Values estimated by a neural network for materials that may not exist (not first-principles results):

Calculations on Ti2AuN in P63/mmc with ML-DFT-r2SCAN yield a root-mean-square Fermi velocity of 3.69 ×10⁵ m/s.